Calculated results with some random noise added

* NiSi in Pnma, Co_Ni–V_Ni complex, orthorhombic: approximate r2SCAN migration barrier (along [0 1 0]) 2.41 eV
* hexagonal La2O3, mobile interstitial Sn in charge state +4: approximate HSE06 activation energy for migration (within the (0 0 1) plane) 1.48 eV
* Si, Pd interstitial with charge 0, diamond-cubic: approximate r2SCAN migration enthalpy (in all three dimensions) 0.15 eV
* BeO in P63mc, +1 state of F_O bound to a nearest-neighbour O vacancy, wurtzite: approximate HSE06 (remark: At the highest saddle the closed shell isn't the lowest electronic state) activation energy for migration (within the (0 0 1) plane) 5.07 eV
* α-quartz SiO2, diffusing He interstitials, q = 0: approximate r2SCAN energy barrier for diffusion (excluding formation) (along [0 0 1]) 0.51 eV
* HfO2 in P21/c, Pd interstitial carrying total charge 0, monoclinic: approximate HSE06 diffusion barrier (within the (1 0 0) plane) 2.74 eV
* rhombohedral YOF, K interstitial in charge state +1: approximate HSE06 migration barrier (within the (0 0 1) plane) 2.59 eV
* ZnS in F-43m, interstitial nickel diffusion, zinc-blende, charge +1, unpaired electrons: 1: approximate r2SCAN (remark: The lowest form's or the saddle's largest moves, in the smaller cell and then in HSE06, add up to over 0.8 Å, so HSE06's value is less sure) energy barrier for diffusion (excluding formation) (in all three dimensions) 0.56 eV